Predictions of a model fitted to DFT for possibly hypothetical materials (not simulated directly).

ML-r2SCAN+U gives Sn<sub>4</sub>O<sub>3</sub>F<sub>9</sub> (space group P1, #1) a CBM effective mass of 0.6 m_0.
ML-DFT (r2SCAN) predicts that Cs<sub>3</sub>In<sub>2</sub>F<sub>9</sub> (space group P-3m1, #164) has a CBM effective mass of 0.6 m_0.
ML-r2SCAN+U gives UGa<sub>2</sub>As<sub>2</sub>AuO<sub>11</sub> (space group P-1, #2) a CBM effective mass of 13 m_0.
ML-r2SCAN+rVV10 gives Th4Cu3NiO12 (space group P1) a CBM effective mass of 5 m_0.
ML-r2SCAN+rVV10 predicts that neodymium oxycarbonate (space group Cmcm, #63) has a CBM effective mass of 1.2 m_0.
ML-r2SCAN+rVV10 gives ordered Mg<sub>0.5</sub>Zn<sub>0.25</sub>Cd<sub>0.25</sub>Se (space group P1, #1) a CBM effective mass of 0.19 m_0.
ML-r2SCAN+rVV10, without spin-orbit coupling, over all directions predicts that Rb<sub>2</sub>TlGaS<sub>4</sub> (space group I-42m, #121) has a CBM effective mass of 0.4 m_0.
ML-DFT (r2SCAN) gives Tm<sub>2</sub>Te<sub>4</sub>SO<sub>14</sub> (space group P-1, #2) a CBM effective mass of 2.1 m_0.
ML-DFT (r2SCAN) gives TiV<sub>2</sub>WO<sub>10</sub> (space group Pc, #7) a CBM effective mass of 1.1 m_0.
ML-r2SCAN+rVV10 gives Pu(HPO3)2 (space group P-3m1) a CBM effective mass of 19 m_0.
ML-r2SCAN+rVV10 gives TlPbBiS3 (space group P21/m) a CBM effective mass of 0.26 m_0.
ML-r2SCAN+U gives KTlCo<sub>2</sub>Ru<sub>2</sub>F<sub>12</sub> (space group P-31c, #163) a CBM effective mass of 37 m_0.
ML-DFT (r2SCAN) predicts that Ba<sub>3</sub>SrMg<sub>2</sub>As<sub>3</sub>H<sub>3</sub> (space group P6<sub>3</sub>mc, #186) has a CBM effective mass of 0.7 m_0.
ML-DFT (r2SCAN) gives NaAg7Ta8O24 (space group Pm) a CBM effective mass of 0.6 m_0.
ML-r2SCAN+rVV10 predicts that C<sub>8</sub>H<sub>8</sub>Br<sub>2</sub>CuNO<sub>2</sub> (space group P-1, #2) has a CBM effective mass of 12 m_0.
ML-r2SCAN+rVV10 gives NiPtS<sub>2</sub>Br<sub>2</sub> (space group P-3m1, #164) a CBM effective mass of 0.8 m_0.
ML-r2SCAN+rVV10 gives lithium bromide (space group Cmc2<sub>1</sub>, #36) a CBM effective mass of 0.4 m_0.
ML-r2SCAN+U gives Mn<sub>4</sub>BeHg<sub>3</sub>O<sub>10</sub> (space group I-4, #82) a CBM effective mass of 1.0 m_0.
ML-DFT (r2SCAN) predicts that BaAc<sub>2</sub>O<sub>4</sub> (space group Pnma, #62) has a CBM effective mass of 0.7 m_0.
ML-DFT (r2SCAN) gives Rb<sub>3</sub>AmV<sub>2</sub>O<sub>8</sub> (space group P-3m1, #164) a CBM effective mass of 17 m_0.
ML-DFT (r2SCAN) gives CsAl<sub>2</sub>Ti<sub>2</sub>F<sub>15</sub> (space group R-3c, #167) a CBM effective mass of 33 m_0.
ML-r2SCAN+U predicts that MnTi<sub>4</sub>(PO<sub>4</sub>)<sub>6</sub> (space group P2<sub>1</sub>/m, #11) has a CBM effective mass of 25 m_0.
ML-DFT (r2SCAN) predicts that Ba<sub>3</sub>AgBiPb<sub>13</sub>Br<sub>6</sub>O<sub>16</sub> (space group R-3c, #167) has a CBM effective mass of 0.9 m_0.
ML-DFT (r2SCAN) gives GdGa23B8N32 (space group P1) a CBM effective mass of 0.3 m_0.
ML-r2SCAN+U gives Sr2AlUO6 (space group Fm-3m) a CBM effective mass of 4 m_0.
ML-r2SCAN+rVV10 predicts that KNa<sub>2</sub>SiSn<sub>2</sub>Bi<sub>3</sub>S<sub>12</sub> (space group P2<sub>1</sub>/c, #14) has a CBM effective mass of 0.9 m_0.
ML-r2SCAN+rVV10 gives ordered GaSb<sub>0.75</sub>As<sub>0.25</sub> (space group C2, #5) a CBM effective mass of 0.06 m_0.
ML-r2SCAN+rVV10 predicts that C<sub>12</sub>H<sub>8</sub>CaN<sub>2</sub>O<sub>6</sub> (space group P2<sub>1</sub>/c, #14) has a CBM effective mass of 8 m_0.
ML-r2SCAN+rVV10 gives CaHAsTe<sub>4</sub>·2H<sub>2</sub>O (space group Cc, #9) a CBM effective mass of 0.4 m_0.
ML-r2SCAN+rVV10 gives ZnIn2SeO3 (space group P2/m) a CBM effective mass of 0.16 m_0.
ML-DFT (r2SCAN) gives Mg3Si4P6 (space group P21/m) a CBM effective mass of 0.4 m_0.
ML-r2SCAN+U gives Ni2Ge3O8 (space group P21/c) a CBM effective mass of 0.3 m_0.